Surrogate-model predictions:

[ML-r²SCAN+rVV10] K11Rb3Bi2TeAs2 (P3m1): predicted energy gap = 0.43 eV
[ML-r²SCAN+rVV10] C16H15BrTa2OS2 (P-1): hole effective mass = 9.5 m₀
[ML-DFT (r2SCAN)] non-crystalline Mg28.9Al13.1Si3.2O54.9 (remark: a learned potential made the glass): predicted band gap including tail states = 3.63 eV
[ML-DFT (r2SCAN)] CaRuSiSe5 (Pca2_1), evaluated at temperature T = 300 K: isotopically pure lattice thermal conductivity = 0.87 W/(m K)